Surrogate-model predictions

crystal  case  theory  pairing energy for Si<sub>O</sub><sup>+4</sup> + O<sub>i</sub><sup>-2</sup> -> (Si<sub>O</sub>–O<sub>i</sub>)<sup>+2</sup> (positive if bound) [eV]
monoclinic HfO<sub>2</sub>  complex formed by the oxygen self-interstitial and a substitutional silicon impurity at the oxygen site  estimated hybrid DFT (HSE06)  4.78